However they are worded, all statements below give machine-learned estimates of the named method's results, not calculations or measurements. Some random noise has been added.

In ML-predicted r2SCAN, the impurity-modified work of separation associated with Os(0001) bonded to delafossite-type PdCoO2(01-12) with an amount of N equivalent to 3/4 ML in between (remark: not checked against measurements) is 0.09 J/m2.
Method: ML-predicted r2SCAN+rVV10; property: interfacial work of separation (both surfaces relaxed, impurity retained by the one that binds it more strongly); structure: the Au(111)/TiSi2(010) (C49 structure) junction incorporating a sheet density of 7.2e14 Si atoms per cm² (remark: this method has passed no lab check, and failed one on pairs that react); value: 2.0 J/m2.
At the ML-predicted r2SCAN level, the work of separation (relaxed separated slabs minus the joined interface, per unit area, with the impurity on its preferred side) for a film of Bi(0001) on matlockite-type BiOCl(001) with Mg impurities at 1.1e15 cm⁻² at the interface (remark: not checked against measurements) is 0.2 J/m².
Q: What is the ML-predicted r2SCAN relaxed separation work for Cu(111) on FeSi-type RhSi(001) with 8.0 atoms of Al per square nanometre where the two meet (remark: not checked against measurements)? A: 2.5 J/m².
Evaluating the interfacial work of separation (both surfaces relaxed, impurity retained by the one that binds it more strongly) for Al-ended γ-LiAlO2-type LiAlO2(101) coated with In(101), with a sheet density of 6.0e14 S atoms per cm² at the boundary (remark: this method failed a lab check: a work of adhesion's change between two substrates) with ML-predicted r2SCAN+rVV10 gives 1.2 J/m².
